Estimated by a model fitted to DFT

monoclinic HfO2 (P2_1/c, #14), Zr–Co defect pair (Zr_Hf–Co_i) by surrogate HSE06 (remark: shallow levels aren't counted) -> transition level below conduction band (0/-1) 0.68 eV
beta-Si3N4 (P63/m), Na on Si's site next to a vacancy of N by estimated HSE06 -> binding energy (positive if they attract) (Fermi level at mid-gap) 4.5 eV
2H-AlN, Fe–In defect pair (Fe_Al–In_Al) by surrogate HSE06 (remark: shallow levels aren't counted) -> transition level below conduction band (0/-1) 2.22 eV
4H-SiC, S–F defect pair (S_Si–F_i) by ML-estimated HSE06 -> binding energy (positive if they attract) (S_Si(+2) + F_i(-1) → S_Si–F_i(+1)) 1.44 eV
wurtzite GaN, Mo–Sc defect pair (Mo_Ga–Sc_Ga) by ML-estimated HSE06 -> binding energy (positive if they attract) (Fermi level at the valence band's top) 0.04 eV
diamond cubic Si (Fd-3m), interstitial Cl next to interstitial Li by estimated HSE06 -> binding energy (positive if they attract) (Cl_i(0) + Li_i(+1) → Cl_i–Li_i(+1)) 0.36 eV
α-Al2O3, B–Ti defect pair (B_Al–Ti_Al) by surrogate HSE06 -> binding energy (positive if they attract) (B_Al(0) + Ti_Al(-1) → B_Al–Ti_Al(-1)) 0.63 eV
monoclinic ZrO2 (P2_1/c, #14), As–Ta defect pair (As_O–Ta_Zr) by surrogate HSE06 (remark: shallow levels aren't counted) -> transition level above valence band (+4/+3) 1.91 eV
ZnGaInO4 (P2/m, #10), Al–Ge defect pair (Al_In–Ge_Zn), ordered arrangement of the alloy atoms by ML-HSE06 -> binding energy (positive if they attract) (Fermi level at the valence band's top) -0.06 eV
zinc-blende BN, Cl–Li defect pair (Cl_N–Li_i) by ML-predicted HSE06 -> binding energy (positive if they attract) (Fermi level at mid-gap) -1.52 eV
zinc-blende GaAs, Cu–La defect pair (Cu_Ga–La_Ga) by ML-predicted HSE06 -> binding energy (positive if they attract) (Cu_Ga(-1) + La_Ga(0) → Cu_Ga–La_Ga(-1)) 0.18 eV
ZrHfO4 (Pc, #7), Zn–Fe defect pair (Zn_Hf–Fe_i), ordered arrangement of the alloy atoms by estimated HSE06 -> binding energy (positive if they attract) (Zn_Hf(-2) + Fe_i(-2) → Zn_Hf–Fe_i(-4)) 0.37 eV
alpha-quartz SiO2 (P3_221, #154), As–O defect pair (As_O–O_i) by surrogate HSE06 -> binding energy (positive if they attract) (As_O(0) + O_i(0) → As_O–O_i(0)) 3.85 eV
beta-Ga2O3 (C2/m, #12), Cu–Ga defect pair (Cu_Ga–Ga_i) by ML-predicted HSE06 -> binding energy (positive if they attract) (between neutral defects) 6.57 eV